Estimates, from a fitted model

ML-estimated θ_D [K]
Ga2Cr2Eu: 260
RbNaPdC2: 230
Ca1.5Ce3.5FePb3 (P63/mcm): 180
K12Sn4Au18.9Pb2.1: 140
EuCo13: 390
YB2Rh5: 380
Mn3BSi: 590
ZnSeS0.9O2.1: 270
VGeS3: 290
Cu2CdAs2 (No. 139): 210
DySi2Co3: 520
BaAg2SnTe0.02Se3.98: 160
K0.25Na0.75Co2Sb2: 220
Ti3ZrCN: 550
Pr(Bi3Pd)4: 140
ScAsIr: 270
PrCO2: 330
As3Te4: 180
Nb9As7Ni (No. 174): 380
BaSb: 180
CCr3Ge (No. 113): 520
LiCuAs2 (No. 129): 280
ZrNiGe2 (Cmcm): 400
ZnSiSb2: 280